# Learned estimates of DFT results (not simulated directly)

amorphous Si0.97Mg0.03O1.798N0.115 / ML-r²SCAN (remark: a learned potential made the glass) / energy of formation -2.8 eV per atom
largely disordered Pb3Zr on amorphous Al2O3 / ML-r²SCAN (remark: a learned potential made the glass; this method failed a lab check) / Φm,eff 3.9 eV
cubic metallic rhodium (space group #225), isolated Mg solute atom / ML-r²SCAN / heat of solution ΔH_sol from the pure element -0.8 eV
NaMgScMoO6 (space group P21) / ML-r²SCAN / formation energy per atom -2.8 eV per atom
a-ZrO2 with a Hf3Al overlayer / ML-r²SCAN (remark: a learned potential made the glass) / W_sep (unrelaxed) 4.0 J m⁻²
triclinic CZGS (space group #1) / ML-r²SCAN / lattice contribution to the thermal conductivity at room temperature (directional average, single isotope per element, r2SCAN + BTE) 8 W/m·K
triclinic ScMoO4Br (space group #2) / ML-HSE06 / ε∞ 3.6
monoclinic Hf2ZrNiPd3As4 (space group #6) / ML-r²SCAN / formation energy per atom -0.9 eV per atom
rhombohedral LaCu3Mo6As2S6 (space group #148), Mo monovacancy (VMo) / ML-HSE06 (remark: further charges may be stable) / (1+/0) defect level above the top of the valence band 0.3 eV
P-6m2 TaN(10-10) on Pnma Ca3SiO(110) / ML-r2SCAN+rVV10 (remark: this method failed a lab check) / work of separation (WoS) 1.5 J m⁻²
tetragonal CaGeMn2O6 (space group #90) / ML-r2SCAN+U / bulk elastic modulus 164 GPa
monoclinic B2H12C15O5 (space group #4) / ML-r2SCAN+rVV10 / predicted bandgap energy 2.9 eV
a-HfO2 with a ZrTi overlayer / ML-r²SCAN (remark: a learned potential made the glass) / W_sep (unrelaxed) 4.0 J m⁻²
monoclinic La11Mg2Si10 (space group #12), neutral La monovacancy (VLa), La-rich / ML-r²SCAN / ΔEf 2.5 eV
platinum(111) on top of Si-terminated W5Si3-structured pentamolybdenum trisilicide (110) / ML-r2SCAN+rVV10 (remark: this method failed a lab check) / interfacial cleavage energy 4.2 J m⁻²
rhombohedral TbLi3Se3 (space group #148), neutral Se monovacancy (VSe), Se-rich / ML-r2SCAN+rVV10 / ΔEf 5.0 eV